| formula | space group | system | functional | result |
|---|---|---|---|---|
| sodium silver titanium selenide NaAg$_{3}$Ti$_{2}$Se$_{6}$ | P1 | temperature: 300 | ML-r²SCAN+rVV10 | direction-averaged phonon thermal conductivity of the isotopically pure crystal at 300 K from the Boltzmann transport equation with r2SCAN 0.43 W/mK |
| thallium yttrium thorium telluride TlYThTe$_{4}$ | P2/m | at 300 K | ML-r²SCAN+rVV10 | lattice thermal conductivity without isotope scattering 1.01 W/mK |
| strontium beryllium oxide SrBeO$_{2}$ | P3$_{1}$21 | - | ML-r2SCAN | direction-averaged phonon thermal conductivity of the isotopically pure crystal at 300 K from the Boltzmann transport equation with r2SCAN 7.4 W/mK |
| PdZnSeO$_{6}$ | P-31c | at 300 K | ML-r2SCAN | lattice thermal conductivity without isotope scattering 11.0 W/mK |
| magnesium nickel aluminum oxide MgNiAl$_{4}$O$_{8}$ | R3m | at 300 K | ML-r2SCAN | lattice thermal conductivity without isotope scattering 18.1 W/mK |
| BaBiO3 | R3 | at 300 K | ML-r2SCAN | lattice thermal conductivity without isotope scattering 1.40 W/mK |
| NaDyO2 | C2/c | - | ML-r2SCAN | direction-averaged phonon thermal conductivity of the isotopically pure crystal at 300 K from the Boltzmann transport equation with r2SCAN 5.0 W/mK |
| lanthanum yttrium oxide La$_{4}$Y$_{2}$O$_{9}$ | C2/m | at 300 K | ML-r2SCAN | lattice thermal conductivity without isotope scattering 4.1 W/mK |